# Neural-network predictions (not calculations)

When WMo5Cu3Sc4O [P3] is calculated with ML-r²SCAN, the estimated electronic band gap is 0.00 eV.
We ran ML-HSE06 on Pu2PbTl3S6 [C2/m] and found that its estimated electronic band gap is 0.27 eV.
When the InCoNiMg(010) surface [Cmmm] is calculated with ML-RPBE, the RPBE adsorption energy of N is 0.07 eV.
We ran ML-r²SCAN on Sb-doped Rh at 600 K and found that its free energy of grain boundary segregation is -0.67 eV.